# Predictions of a model fitted to DFT for real and hypothetical materials (not calculations)

Compound, Space group, Method, Result
monoclinic Ti8C4N3, "C2/m, monoclinic", ML-DFT (r2SCAN), plasma frequency 3.48 eV
Sc2FeZn3, P63/mmc, ML-DFT (r2SCAN), plasma frequency 2.89 eV
monoclinic Al2Cu4Ce3, "C2/m, monoclinic", ML-DFT (r2SCAN), plasma frequency 2.53 eV
rhombohedral Al3NiHfLu, "R3m, rhombohedral", "ML-r2SCAN, from the Fermi surface", mean plasma frequency 3.75 eV
tetragonal FeCr2V3, "P4/mmm, tetragonal", ML-DFT (r2SCAN), plasma frequency 4.56 eV
orthorhombic InZn2Hf2, "Cmmm, orthorhombic", ML-DFT (r2SCAN), plasma frequency 3.64 eV
cubic Ag4Ga2LaSr, "Pm-3n, cubic", ML-DFT (r2SCAN), plasma frequency 4.40 eV
La4MgFe, F-43m, ML-DFT (r2SCAN), plasma frequency 1.44 eV
tetragonal Ga4TaHf, "I4/mcm, tetragonal", ML-DFT (r2SCAN), plasma frequency 4.02 eV
rhombohedral Ga3Zn4Sr2Ge2B, "R3m, rhombohedral", ML-DFT (r2SCAN), plasma energy in r2SCAN 3.79 eV
tetragonal InNi2V2, "P42/mnm, tetragonal", ML-DFT (r2SCAN), plasma frequency 1.95 eV
orthorhombic Rh2In12Ca3Sr21, "Immm, orthorhombic", ML-DFT (r2SCAN), plasma frequency 1.45 eV
monoclinic Zr3CeC2N2, "P21/m, monoclinic", ML-DFT (r2SCAN), plasma frequency 3.43 eV
Mg3InGa4Fe3, P21, ML-DFT (r2SCAN), plasma frequency 2.09 eV
hexagonal PdZrGe, "P-62m, hexagonal", ML-DFT (r2SCAN), plasma frequency 1.61 eV
Zr2TiPt3, Immm, ML-DFT (r2SCAN), plasma frequency 3.34 eV
Ta2Ti2ZnNiN6, R3m, "ML-r2SCAN, from the Fermi surface", mean plasma frequency 2.31 eV
tetragonal Cu2HfSc3, "P4/mmm, tetragonal", ML-DFT (r2SCAN), plasma frequency 3.64 eV
CoIn5, Imma, "ML-r2SCAN, from the Fermi surface", mean plasma frequency 3.85 eV
Ba2Li3AuSb4, P-4m2, ML-r2SCAN+rVV10, plasma frequency 4.15 eV
monoclinic Co4FeGe, "C2/m, monoclinic", ML-DFT (r2SCAN), plasma frequency 5.35 eV
trigonal Zn2Au3Al, "P-3, trigonal", ML-DFT (r2SCAN), plasma frequency 6.66 eV
Cr2GaC, R-3m, ML-DFT (r2SCAN), plasma frequency 2.31 eV
monoclinic IrY2, "C2/m, monoclinic", ML-DFT (r2SCAN), plasma frequency 2.71 eV